Values estimated by a neural network for real and hypothetical materials:

Formula & Functional & Remark & Conduction-band edge of the second layer above that of the first layer [eV] \\
\hline
AlSb/In$_{0.25}$Al$_{0.0625}$Ga$_{0.6875}$As$_{0.1875}$Sb$_{0.8125}$ interface on Al$_{0.125}$Ga$_{0.875}$Sb(001) & ML-HSE06 + SOC & this method failed a lab check & -0.7 \\
Al$_{0.75}$Ga$_{0.25}$As$_{0.4375}$Sb$_{0.5625}$/Al$_{0.1875}$Ga$_{0.8125}$As$_{0.4375}$Sb$_{0.5625}$ interface on GaAs(001) & ML-HSE06 + SOC & this method failed a lab check & 0.2 \\
In$_{0.9375}$Ga$_{0.0625}$As$_{0.5625}$Sb$_{0.4375}$/Ga$_{0.5625}$In$_{0.4375}$Sb interface on GaSb(001) & ML-HSE06 + SOC & this method failed a lab check & 0.6 \\
Al0.5625Ga0.4375P0.6875Sb0.3125/Si0.46875Ge0.40625Sn0.125 on GaAs(001) & ML-HSE06 + SOC & this method failed a lab check & -0.1 \\
In$_{0.4375}$Ga$_{0.5625}$As$_{0.3125}$P$_{0.6875}$/In$_{0.5625}$Al$_{0.4375}$As$_{0.5}$P$_{0.5}$ interface on InP(001) & ML-HSE06 + SOC & this method failed a lab check & 0.3 \\
In$_{0.25}$Al$_{0.125}$Ga$_{0.625}$As/GaSb$_{0.125}$As$_{0.875}$ interface on GaAs(001) & ML-HSE06 + SOC & this method failed a lab check & 0.1 \\
In$_{0.25}$Ga$_{0.75}$As$_{0.6875}$Sb$_{0.3125}$/InSb$_{0.125}$As$_{0.875}$ interface on GaSb(001) & ML-HSE06 + SOC & this method failed a lab check & -0.2 \\
Ga$_{0.125}$In$_{0.875}$As/Hg$_{0.3125}$Cd$_{0.25}$Mg$_{0.4375}$S$_{0.75}$Se$_{0.25}$ interface on InP(001) & ML-HSE06 + SOC & this method failed a lab check & 0.3 \\
In$_{0.4375}$Ga$_{0.5625}$As$_{0.9375}$Sb$_{0.0625}$/Al$_{0.5}$In$_{0.5}$As interface on In$_{0.875}$Al$_{0.125}$As(001) & ML-HSE06 + SOC & this method failed a lab check & 0.5 \\
GaP$_{0.375}$As$_{0.625}$/GaP$_{0.625}$As$_{0.375}$ interface on Al$_{0.1875}$Ga$_{0.8125}$P(001) & ML-HSE06 + SOC & this method failed a lab check & 0.0 \\
In$_{0.0625}$Al$_{0.5625}$Ga$_{0.375}$Sb/CdTe$_{0.25}$S$_{0.75}$ interface on InAs(110) & ML-HSE06 + SOC & this method failed a lab check & -1.0 \\
Zn0.4375Mg0.5625S0.5625Se0.4375/Zn0.6875Cd0.3125S on Ge(110) & ML-HSE06 + SOC & this method failed a lab check & -0.6 \\
GaSb$_{0.1875}$P$_{0.8125}$/Al$_{0.125}$In$_{0.875}$P interface on GaAs(001) & ML-HSE06 + SOC & this method failed a lab check & -0.2 \\
Si$_{0.03125}$Ge$_{0.875}$Sn$_{0.09375}$/In$_{0.3125}$Al$_{0.0625}$Ga$_{0.625}$P interface on Si(110) & ML-HSE06 + SOC & this method failed a lab check & 0.5 \\
In$_{0.625}$Al$_{0.375}$As$_{0.5}$P$_{0.5}$/AlSb$_{0.5}$As$_{0.5}$ interface on GaSb(001) & ML-HSE06 + SOC & this method failed a lab check & 0.4 \\
Ge$_{0.46875}$Si$_{0.53125}$/Si$_{0.4375}$Ge$_{0.5}$Sn$_{0.0625}$ interface on Si$_{0.75}$Ge$_{0.25}$(001) & ML-HSE06 + SOC & this method failed a lab check & 0.0 \\